ML-r2SCAN with spin–orbit coupling predicts that CsRb3Si6SnPd3 in I-4m2, #119 has a conduction spin splitting coefficient α of 0.095 eV Å.
ML-r2SCAN with spin–orbit coupling gives In2Mg2Se5 in P-3m1, #164 a conduction spin splitting coefficient α of 0.000 eV Å.
ML-r2SCAN with spin–orbit coupling gives Ag2KCl3 in Pmmn, #59 a conduction spin splitting coefficient α of 0.000 eV Å.
ML-r2SCAN with spin–orbit coupling predicts that Mg2Pd3O8 in C2/m has a conduction spin splitting coefficient α of 0.000 eV Å.
ML-r2SCAN with spin–orbit coupling gives MgC2NHg2Br in P4 a conduction spin splitting coefficient α of 0.111 eV Å.
ML-r2SCAN with spin–orbit coupling gives Cs2LaInCl6 in P21/c a conduction spin splitting coefficient α of 0.000 eV Å.
ML-r2SCAN with spin–orbit coupling gives Ge38H30Cl2O2P2Ru in P-1, #2 a conduction spin splitting coefficient α of 0.000 eV Å.
ML-r2SCAN with spin–orbit coupling gives Cs2LiCaBr5 in Pmc21 a conduction spin splitting coefficient α of 0.077 eV Å.
ML-r2SCAN with spin–orbit coupling gives Hg2PbSrO2S2 in P3m1, #156 a conduction spin splitting coefficient α of 0.309 eV Å.
ML-r2SCAN with spin–orbit coupling predicts that YHf2F11 in Ibam has a conduction spin splitting coefficient α of 0.000 eV Å.
ML-r2SCAN with spin–orbit coupling gives Tc2LiSr4NaH12 in P1, #1 a conduction spin splitting coefficient α of 0.087 eV Å.
ML-r2SCAN with spin–orbit coupling predicts that GaOF in P21/c has a conduction spin splitting coefficient α of 0.000 eV Å.